Task: estimate the ML-DFT (r2SCAN) result for Y6Ge3Se2S in C2/m.
Answer: daylight through a 10 nm film 43 %